Output of a DFT surrogate for real and hypothetical materials:

Compound; Space group; System; Method; Remark; Result
CaAl2O(BO3)2; R-3c; Ni on Ca's site, in the growth that favours it most; ML-r2SCAN with HSE06 band edges; further charges may be stable; formation energy with Fermi level at valence band top (charge 0) 1.61 eV
GaLi₂Ni₂; C2/m; -; ML-r2SCAN+U+rVV10; -; largest spin moment within a sphere 0.44 μB
Sc₄Ru₄Si₇; I4/mmm; -; ML-r²SCAN; -; volume 15.6 Å³/atom
YCdSnTe₃; P1; -; ML-r2SCAN+rVV10 shifted to the HSE06 gap; -; direct absorption at 589 nm 18.1 per μm